# Surrogate-model predictions (not calculations)

With ML-r²SCAN, we obtain for the (001) facet of ZnGeAsP (space group I212121) (from the bulk band edges) an ionization potential of 5.32 eV.
With ML-HSE, we obtain for molybdenum on the arsenic site (Mo_As) in Ca3Cu2Zn2As4 (space group P-3m1) (remark: further charges may be stable) an E(0/+) - E_VBM of 0.01 eV.
With ML-r²SCAN, we obtain for ordered Zr1.75Ti0.25GeO2 (space group Pm) a G of 80 GPa.
Calculations on the (131) facet of TiAl2B (space group Cmcm) with ML-r²SCAN yield an electron work function of 4.21 eV.
Calculations on CsCr4S8 (space group F-43m) with ML-r²SCAN yield a G of 17.2 GPa.
Calculations on the ScIn3/c-BN(001) metal-semiconductor junction with ML-r²SCAN with HSE06 band edges (remark: this method failed a lab check) yield an n-type Schottky barrier height of 2.99 eV.
Calculations on Li vacancy in NaLi2Sb (space group Fm-3m) with ML-r²SCAN with HSE06 band edges (remark: further charges may be stable) yield an E(0/+) - E_VBM of 0.01 eV.
Calculations on IrSi on diamond(001) with ML-r²SCAN yield an interfacial energy of 3.97 J m⁻².
Calculations on a-B15.1Ti14.3Si6.5O64.2 with ML-r²SCAN+rVV10 (remark: a learned potential made the glass) yield a Young's modulus of 61 GPa.
Calculations on the neutral iridium vacancy (V_Ir) in Ir2Cr3 (space group P-3m1) (iridium chemical potential at its upper limit) with ML-r²SCAN yield an E_form of 2.44 eV.
With ML-r²SCAN+rVV10 with HSE06 band edges, we obtain for a Rh(100) [Fm-3m]/KLaTe2(0001) [R-3m] stack (remark: this method failed a lab check) an n-type Schottky barrier height of 1.87 eV.
With ML-HSE06 + SOC, we obtain for In0.875Al0.125As/GaSb on InAs0.9375Sb0.0625(001) (remark: this method failed a lab check) a CBO (GaSb − In0.875Al0.125As) of 0.72 eV.
With ML-r²SCAN+rVV10 with HSE06 band edges, we obtain for aluminum on the magnesium site (Al_Mg) in MgBeSn2As4 (space group I-4) (remark: further charges may be stable) an E(0/+) - E_VBM of 1.25 eV.
Calculations on Cu3Mo on amorphous ZrO2 with ML-r²SCAN (remark: a learned potential made the glass) yield an unrelaxed Wad of 1.38 J m⁻².
With ML-r²SCAN, we obtain for Zr9Ti3Bi3N8 (space group C2/m) a formation energy of -1.47 eV/atom.
Calculations on the (100) facet of AuGa3O6 (space group Pmc21) (from the bulk band edges) with ML-HSE yield an ionization potential of 8.09 eV.